## SiO2 [Ibam], C replacing Si (C(Si))
ML-r2SCAN, against HSE06's band edges results
defect's deepest level, from the nearer band edge: 1.62 eV

## MgLaGa3O7 [Cmm2]
ML-DD-r2SCANH with spin-orbit coupling results
excess of the least direct gap over the band gap by DD-r2SCANH: 0.013 eV

## C12H28N12O2 [P-1]
ML-r2SCAN+SOC results
r2SCAN gap with the coupling: 3.09 eV

## Cr4GaB4 [Pmmn]
ML-r2SCAN results
unscreened plasma energy of free electrons: 2.14 eV

## Cr3Ga2B4 [P-6m2]
ML-r2SCAN results
states at Fermi level: 0.309 per eV per atom

## ErHf4S8 [R-3m]
ML-r2SCAN results
lowest plasmon: 0.9 eV

## RbBiSeS [R3m]
ML-r2SCAN+rVV10 results
hole mass (along c): 6.9 m_e

## Mg0.375Cd0.125Hg0.5O/ZnO on GaN(0001)
ML-HSE06+SOC results
predicted first layer's gap: 1.98 eV

## InSbSe3 [I4/m]
ML-r2SCAN results
r2SCAN gap without the coupling: 1.34 eV

## Y6Sn2SbSe3 [C2/m]
ML-r2SCAN+rVV10 results
interband ε2 (1.25 eV): 11.6

## Zn0.875Cd0.125Se/Si on GaAs(110)
ML-HSE06+SOC results
predicted first layer's gap: 2.08 eV

## BMn3N [Pmn21]
ML-r2SCAN results
hydrostatic bulk modulus: 135 GPa

## Sb4(P2Se6)3 [P21/c], F replacing Se (F(Se)), at the chemical potential limit most favorable to the defect
ML-r2SCAN+rVV10 with HSE06 band edges results
remark: further charges may be stable
formation energy with Fermi level at valence band top (charge -1): 2.22 eV

## Cu2ZnSiTe4 [I-42m], Al replacing Si (Al(Si))
ML-HSE06 results
remark: further charges may be stable
transition level below conduction band (0/-1): 1.03 eV

## CsAlBiSb [P-1]
ML-r2SCAN shifted to the HSE06 gap+SOC results
direct absorption at 589 nm: 17.4 per μm

## Zr6Rh2O [C2/m]
ML-r2SCAN results
interband ε2 (1.25 eV): 31.8

## SrPdAuAl2 [P4/nmm]
ML-r2SCAN results
interband ε2 (1 eV): 39.7

## Y2PSbSe7 [Imma]
ML-HSE06 results
density: 4.94 g/cm³

## LaPd7P2 [I4/mmm]
ML-r2SCAN results
predicted band gap with spin-orbit coupling: 0.00 eV

## Sc2Au3Co4Al [P-4m2]
ML-r2SCAN results
reflectance (dip in reflectance): 51.7 %

## Zn3Al2SeO5 [R3]
ML-r2SCAN results
highest longitudinal phonon frequency at gamma: 819 cm-1

## LuCrSbO6 [Pm]
ML-r2SCAN results
largest atomic moment: 1.70 μB

## Na2KMnCl6 [R3]
ML-r2SCAN+U+rVV10 shifted to the HSE06 gap results
refractive index at long wavelengths: 1.80

## YInS3 [Pmc21]
ML-r2SCAN results
reflectance below the gap: 0.173